(10-1)-oriented Ru2Ti6V7 surface [P2/m] by ML-DFT (r2SCAN) => surface energy 2.36 J m-2